Estimated by a model fitted to DFT

Within surrogate r²SCAN+rVV10, Fm-3m CaTe(100) on Pnma ThS2(100) is found to have a work of separation W_sep of 0.37 J m⁻².
Within surrogate r²SCAN+rVV10, P213 PtAl (110) covered by P-6m2 TaN (10-10) is found to have a work of separation W_sep of 2.01 J m⁻².
F-43m GaP(110) on R-3m Bi2Te2Se(0001) was studied in surrogate r²SCAN+rVV10, where its work of separation W_sep equals 0.27 J m⁻².
Within surrogate r²SCAN+rVV10, I-42m Cu2ZnSiTe4 (001) covered by P-4m2 AlInAs2 (100) [zincblende (110)] is found to have a work of separation W_sep of 0.51 J m⁻².
Within surrogate r²SCAN+rVV10, F-43m BAs (100) covered by P63/mmc Tc (0001) (remark: this method failed a lab check: work of separation) is found to have a work of separation W_sep of 3.52 J m⁻².
Within surrogate r²SCAN+rVV10, R-3m SnSb2Te4 (0001) covered by Pm-3m HfIr3 (111) (remark: this method failed a lab check: work of separation) is found to have a work of separation W_sep of 1.87 J m⁻².
Within surrogate r²SCAN+rVV10, R-3m Sr2NI (11-20) covered by P4mm BaTiO3 (100) is found to have a work of separation W_sep of 1.5 J m⁻².
Pnma Ni2Ge (100) covered by C2/m NbTe2 (10-1) was studied in surrogate r²SCAN+rVV10, where its work of separation W_sep equals 1.15 J m⁻².